Ca0.9Fe0.1S is known to have a room-temperature ML-estimated thermal conductivity of 0.067 W/(cm K).

OK so Ag8S6Se has an ML-estimated thermal conductivity of 0.440 W/(m K).